# Machine-learning estimates for known or invented materials (not calculations)

When Cs<sub>3</sub>V<sub>2</sub>Br<sub>9</sub> (space group #194) (at 300 K) is calculated with ML-r2SCAN+U+rVV10, the κ<sub>ph</sub> with boundary scattering for 100 nm grains is 0.386 W/mK. When Mn<sub>2</sub>OS<sub>3</sub> (space group #9) is calculated with ML-DFT-r2SCAN, the polaronic binding energy of a hole is 23.1 meV. When Sr<sub>2</sub>Ag<sub>2</sub>SbP (space group #187) is calculated with ML-r2SCAN+rVV10, the Debye temperature θ<sub>D</sub> from the average phonon frequency is 226 K. When C<sub>2</sub>H<sub>13</sub>B<sub>11</sub>KNO (space group #12) is calculated with ML-r2SCAN+rVV10, the energy separation between the two highest valence bands is 0.006 eV.